ML-r2SCAN+rVV10 predicts that RbCu2TaTe4 (Pma2) has an effective mass of electrons of 1.45 m0.

ML-r2SCAN gives a (110) slab of PdV$_3$N (Pm-3m) a surface energy γ of 2.58 J/m^2.

ML-r2SCAN+rVV10 predicts that MgRb$_3$Cl$_5$ (I4/mcm) has an effective mass of electrons of 0.43 m0.

ML-r2SCAN with HSE06 band edges gives I on Te's site in Mg2CdTe3 (Pnnm) (remark: further charges may be stable) a charge-state transition level (+1/0) referenced to the VBM of 2.47 eV.

ML-r2SCAN with hybrid band edges gives amorphous Si0.8Nd0.2O1.9 on GaN (remark: a learned potential made the glass; this method failed a lab check; 4f levels left out) a conduction band discontinuity (Si$_{0.8}$Nd$_{0.2}$O$_{1.9}$ relative to GaN) of 3.48 eV.

ML-r2SCAN gives SnRhLi (P4/nmm) an enthalpy of formation of -0.50 eV atom⁻¹.

ML-r2SCAN predicts that Ni15RhZn4 (P-42m) has a bulk modulus of 199 GPa.

ML-r2SCAN+rVV10 with HSE06 band edges gives barium(110)/Sn-terminated orthorhombic perovskite-structured strontium stannate (010) a Φ$_{Bn}$ of -0.29 eV.

ML-r2SCAN predicts that the WSn/hafnium silicate interface (remark: a learned potential made the glass; this method failed a lab check) has an effective work function of the metal on the dielectric of 4.59 eV.

ML-r2SCAN+rVV10 predicts that La$_2$Ba$_9$Se$_{12}$ (C2/m) has a m$_h$* of 1.33 m0.

ML-r2SCAN+rVV10 predicts that a (010) slab of Sn$_3$CaTe$_4$ (P2/c) has an ionization potential of 4.43 eV.

ML-r2SCAN gives Ba3RhSe5 (P21/m) (remark: without LO-TO splitting) an ω$_{max}$(Γ) of 262 1/cm.